{"compound": "junction between In0.75Al0.1875Ga0.0625As0.75Sb0.25 and In0.4375Ga0.5625As0.75Sb0.25 on InAs(001)", "method": "ML-HSE06 with spin–orbit coupling", "remark": "this method failed a lab check", "valence-band edge of the first layer above that of the second layer [eV]": -0.2}
{"compound": "junction between In0.1875Al0.8125As0.5P0.5 and Al0.625Ga0.375As0.5625P0.4375 on GaAs(001)", "method": "ML-HSE06 with spin–orbit coupling", "remark": "this method failed a lab check", "valence-band edge of the first layer above that of the second layer [eV]": -0.2}
{"compound": "junction between GaSb0.5As0.5 and Hg0.5625Zn0.4375S0.8125Te0.1875 on InP(001)", "method": "ML-HSE06 with spin–orbit coupling", "remark": "this method failed a lab check", "valence-band edge of the first layer above that of the second layer [eV]": 0.8}
{"compound": "Si0.6875Ge0.3125/Si0.5625Ge0.4375 on In0.5625Al0.4375P(001)", "method": "ML-HSE06 with spin–orbit coupling", "remark": "this method failed a lab check", "valence-band edge of the first layer above that of the second layer [eV]": -0.1}